# Learned estimates of DFT results for known or invented materials

interface of In0.0625Ga0.9375As0.8125Sb0.1875 with Cd0.4375Hg0.5625S, coherently strained to (110)-oriented InAs0.8125P0.1875 / ML-HSE06 + SOC (remark: this method failed a lab check) / ΔE_c (Hg0.5625Cd0.4375S relative to In0.0625Ga0.9375As0.8125Sb0.1875) -0.30 eV
monoclinic C4H6BCrF5N2 in C2/c, #15 / ML-r2SCAN+rVV10 / modulus of elasticity in shear 8.1 GPa
trigonal Hf6Mg3Ca4Sr2Ba3O24 in P3, #143 / ML-r²SCAN / bulk modulus B 144 GPa
cubic gold silver germanide Au2AgGe in Pm-3, #200 / ML-r²SCAN / bulk modulus B 110 GPa
monoclinic NbTe2(20-1) contact on orthorhombic KO(110) / ML-r2SCAN+rVV10 with HSE06 band edges (remark: this method failed a lab check) / electron Schottky barrier 3.15 eV
rhombohedral Si3In2S3 in R-3, #148 / ML-r2SCAN+rVV10 / formation enthalpy -0.36 eV per atom
amorphous SiO2/HfO2 with an oxide layer of 50% Hg and 50% Zr / ML-r²SCAN (remark: a learned potential made the glass; this method failed a lab check; the HfO2 is largely crystalline) / V_th shift -0.564 V
cubic zirconium cobalt phosphide ZrCoP in F-43m, #216, temperature: 300 / ML-r²SCAN / isotropic average of the lattice thermal conductivity tensor at 300 K without isotopic disorder (phonon Boltzmann equation, r2SCAN meta-GGA) 26.0 W m⁻¹ K⁻¹